Surrogate-model predictions for materials that may not exist (not calculations)

Task: estimate the ML-r2SCAN+rVV10 result for C9F20O4S2 (P-1).
Answer: electron effective mass 9.3 electron masses

Task: estimate the ML model of the study of a defect (r2SCAN, against HSE06's band edges) result for a substitutional Pb impurity at the Bi site in orthorhombic Bi$_4$O$_4$Se$_3$ (Amm2, No. 38) (remark: further charges may be stable).
Answer: defect's formation energy in mid-gap, under the growth that favours it -0.06 eV

Task: estimate the ML-r²SCAN result for a neutral Mg monovacancy in orthorhombic MgRuGe (Ima2, No. 46) (under magnesium-rich conditions).
Answer: formation energy 1.75 eV

Q: What does ML-r²SCAN give for amorphous Hf64B26H10 oxide (remark: a learned potential made the glass)?
A: The static dielectric constant is 14.1.

Task: estimate the ML-r²SCAN result for a neutral Pd monovacancy in rhombohedral Pd$_3$S$_2$ (R32, No. 155) (under palladium-rich conditions).
Answer: formation energy 1.14 eV

Q: What does ML-r²SCAN give for the (102) surface of SrBiZnAsS6 (P21)?
A: The surface energy is 0.31 J/m².

Task: estimate the ML-r²SCAN result for orthorhombic samarium(III) selenite (Sm$_2$(SeO$_3$)$_3$) (Pnma, No. 62).
Answer: static dielectric constant 9.8

Q: What does ML-HSE06+SOC give for the In$_{0.125}$Ga$_{0.875}$P$_{0.75}$Sb$_{0.25}$/aluminum arsenide interface, (001) orientation, at the in-plane lattice constant of InAs (remark: this method failed a lab check)?
A: The hole barrier from the first layer into the second is 0.55 eV.

Q: What does ML-r2SCAN, quasi-harmonic to first order give for orthorhombic Pr$_2$CrN$_3$ (Immm, No. 71)?
A: The mean linear thermal expansion at 300 K by r2SCAN is 8.2 10⁻⁶/K.

Q: What does ML-HSE give for triclinic C$_8$H$_7$O$_9$Tb (P-1, No. 2) (remark: 4f levels left out)?
A: The predicted band gap is 4.69 eV.

Q: What does ML-r²SCAN give for orthorhombic strontium molybdate(VI) (SrMoO$_4$) (Cmc2$_1$, No. 36)?
A: The hole mass is 3.15 m_e.

Q: What does ML-r2SCAN+rVV10 give for CuAu(101) grown on tantalum oxynitride (100) (remark: this method failed a lab check)?
A: The work of separation is 1.12 J/m².

Q: What does ML-r2SCAN+rVV10 give for trigonal SrMg$_2$S$_3$(10-14) surface (P-3m1, No. 164)?
A: The surface energy is 0.52 J/m².

Q: What does ML-r2SCAN+rVV10 give for hexagonal Mn$_2$VS$_3$ (P6$_3$/mcm, No. 193) (at T = 300 K)?
A: The isotopically pure lattice thermal conductivity is 4.4 W/(m K).

Task: estimate the ML-r2SCAN+rVV10 result for Pt3Sn(111) on Ti-ended Ti3SiC2(0001) (312 MAX structure) (remark: this method failed a lab check).
Answer: work of separation 5.05 J/m²

Task: estimate the ML-HSEsol result for RbMg4P3 (P4/mmm) (remark: without LO-TO splitting).
Answer: highest zone-center phonon 384 cm⁻¹

Q: What does ML-r²SCAN give for tetragonal Nb$_4$Pt$_5$Ge$_5$(213) surface (I-4, No. 82) (from the bulk band edges)?
A: The ionization energy is 5.01 eV.

Task: estimate the ML-r²SCAN result for Rb and Cu on each other's sites in monoclinic Rb$_3$Cu$_8$Se$_6$ (C2/m, No. 12) (charge: 0).
Answer: energy to exchange two nearby atoms 2.67 eV

Q: What does ML-r²SCAN give for amorphous silicon barium oxide (Ba/(Si+Ba) = 0.15) (remark: a learned potential made the glass)?
A: The static dielectric constant is 5.71.

Q: What does ML-r2SCAN+rVV10 with HSE06 band edges give for the nickel titanate (0001)/NaRhO$_2$(0001) interface?
A: The valence offset (film less substrate) is -1.45 eV.

Task: estimate the ML-r²SCAN result for a-SiTeBO$_x$ (Si:Te:B = 48:27:25) (remark: a learned potential made the glass).
Answer: static dielectric constant 6.76

Task: estimate the ML-r2SCAN+rVV10 result for a-Ge–Sb–Te–S (14 at.% Ge, 50 at.% Sb, 29 at.% Te and 7 at.% S) (remark: a learned potential made the glass).
Answer: formation energy 0.05 eV/atom

Task: estimate the ML-r²SCAN result for monoclinic CaGd$_2$PdO$_6$ (P2$_1$/c, No. 14).
Answer: shear modulus 63 GPa

Task: estimate the ML-r2SCAN with HSE06 band edges result for a HfW$_2$ contact to aluminum nitride (10-10) (remark: this method failed a lab check).
Answer: electron barrier 2.66 eV

Q: What does ML-r2SCAN+rVV10, quasi-harmonic to first order give for monoclinic Ca$_2$Mg$_3$Cd$_6$Te$_{11}$ (P2$_1$, No. 4)?
A: The mean linear thermal expansion at 300 K by r2SCAN is 4.7 10⁻⁶/K.

Q: What does ML-HSE give for monoclinic ZnNiSi$_2$O$_6$(100) surface (C2/c, No. 15) (from the bulk band edges)?
A: The ionization energy is 6.99 eV.

Task: estimate the ML-r²SCAN result for a-Ge–Si–Se (26 at.% Ge, 46 at.% Si and 28 at.% Se) (remark: a learned potential made the glass).
Answer: static dielectric constant 13.9

Q: What does ML-HSE give for a Sc-on-Al antisite defect in cubic LiSc$_4$AlS$_8$ (F-43m, No. 216) (remark: further charges may be stable)?
A: The transition level above valence band (0/-1) is 2.47 eV.

Task: estimate the ML-r2SCAN+rVV10 with HSE06 band edges result for gallium(001)/Ca$_3$Ti$_2$O$_7$(100) (remark: this method failed a lab check).
Answer: electron barrier 0.40 eV

Q: What does ML-HSE give for orthorhombic HfBa$_3$As$_4$ (Cmmm, No. 65)?
A: The predicted band gap is 0.00 eV.

Task: estimate the ML-r2SCAN+rVV10 result for a-Ga-La-Si-O-N (cation ratio Ga:La:Si = 50:39:11, N/(N+O) = 0.47) (remark: a learned potential made the glass).
Answer: formation energy -2.00 eV/atom

Q: What does ML-HSE06+SOC give for InAs/AlP on InAs(001) (remark: this method failed a lab check)?
A: The hole barrier from the first layer into the second is 0.37 eV.